Estimated by a model fitted to DFT

With ML-r2SCAN+rVV10, we obtain for rock-salt potassium hydride (100) with an α-Pa(101) overlayer (remark: this method failed a lab check: work of separation) an interface separation energy of 0.91 J m-2. With ML-r2SCAN+rVV10, we obtain for titanium dioxide (100) [P4_2/mnm] with an orthorhombic iron diselenide (001) overlayer an interface separation energy of 0.43 J m-2. Calculations on the molybdenum diboride (10−14)/nickel(111) interface with ML-r2SCAN+rVV10 (remark: this method has passed no lab check, and failed one on pairs that react) yield a work of interfacial separation per unit area of 3.92 J m-2. Calculations on cubic cobalt monosilicide (100) with a fcc silver(100) overlayer with ML-r2SCAN+rVV10 yield an interface separation energy of 2.22 J m-2.